Machine-learning estimates, not calculations

| Formula | Functional | Interface separation energy [J/m²] |
|---|---|---|
| Pm3̄m NbIr₃ (100) covered by Pmmn TaNi₃ (010) | estimated r²SCAN+rVV10 | 5.2 |
| Fm3̄m Al (110) covered by Pnma Cr₃C₂ (001) | estimated r²SCAN+rVV10 | 3.47 |